Estimated by a model fitted to DFT

| Formula | Theory | Remark | Interfacial work of separation [J m⁻²] |
|---|---|---|---|
| film of orthorhombic AlGaN2 (010) [wurtzite (10-10)] on cubic LaP (100) | estimated r2SCAN+rVV10 | - | 1.16 |
| film of tetragonal Pr2O2Te (101) on cubic AlSb (110) | estimated r2SCAN+rVV10 | - | 0.48 |
| film of trigonal Mg3Sb2 (0001) on tetragonal BaTe3 (101) | estimated r2SCAN+rVV10 | - | 0.8 |
| P63/mmc Ti(0001) on Fm-3m HfB12(110) | estimated r2SCAN+rVV10 | - | 6.03 |
| Pb (001)/ReB2 (10−10) (rhenium diboride structure) | estimated r2SCAN+rVV10 | this method has passed no lab check, and failed one on pairs that react | 2.09 |
| Cmcm TiSi2(010) on Pbam Bi2Al4O9(001) | estimated r2SCAN+rVV10 | this method failed a lab check: work of separation | 1.35 |
| Ag (001)/O-terminated PdCoO2 (0001) (delafossite structure) | estimated r2SCAN+rVV10 | this method has passed no lab check, and failed one on pairs that react | 2.55 |
| film of hexagonal LiPd (10-10) on tetragonal CdSnP2 (110) | estimated r2SCAN+rVV10 | this method failed a lab check: work of separation | 2.19 |
| film of cubic Ca3BiN (110) on cubic BAs (110) | estimated r2SCAN+rVV10 | - | 0.98 |
| Au (001)/Nb2C (01−11) (anti-CdI2 structure) | estimated r2SCAN+rVV10 | this method has passed no lab check, and failed one on pairs that react | 3.32 |
| Pm-3m LaPd3(111) on P-3c1 Mg4Ta2O9(0001) | estimated r2SCAN+rVV10 | this method failed a lab check: work of separation | 1.27 |
| film of trigonal Si3N4 (10-10) on orthorhombic SrSnO3 (001) | estimated r2SCAN+rVV10 | - | 2.53 |
| film of cubic Mo3Si (111) on monoclinic Ir4Si5 (001) | estimated r2SCAN+rVV10 | - | 4.72 |
| film of cubic Nb3Sn (111) on trigonal Sc2C (0001) | estimated r2SCAN+rVV10 | - | 2.56 |
| film of face-centered cubic Rh (111) on cubic Sc3InN (100) | estimated r2SCAN+rVV10 | - | 4.22 |
| film of hexagonal ZnS (10-10) [4H polytype] on monoclinic YTaO4 (001) | estimated r2SCAN+rVV10 | - | 0.59 |
| film of trigonal SiTe2 (01-11) on trigonal ZrS2 (0001) | estimated r2SCAN+rVV10 | this method failed a lab check: work of separation | 0.2 |
| film of body-centered cubic Mo (110) on B32 LiGa (100) | estimated r2SCAN+rVV10 | - | 2.88 |
| Bi (0001)/ZrSi2 (001) (C49 structure) | estimated r2SCAN+rVV10 | this method has passed no lab check, and failed one on pairs that react | 0.79 |
| Pmmn Cu3Ge(100) on Pmc21 AlInN2(110) [wurtzite (10-10)] | estimated r2SCAN+rVV10 | this method failed a lab check: work of separation | 1.73 |
| CuAu (101)/LiGaO2 (010) (β-NaFeO2 structure) | estimated r2SCAN+rVV10 | this method failed a lab check: a work of adhesion's change between two substrates | 1.14 |
| film of α-Ta (110) on β-TeO3 (0001) | estimated r2SCAN+rVV10 | this method failed a lab check: work of separation | 7.03 |
| Li (110)/ZnTiO3 (10−14) (ilmenite structure) | estimated r2SCAN+rVV10 | this method failed a lab check: a work of adhesion's change between two substrates | 1.92 |
| film of monoclinic Hf2Te (001) on trigonal CaCd2As2 (0001) | estimated r2SCAN+rVV10 | this method failed a lab check: work of separation | 0.74 |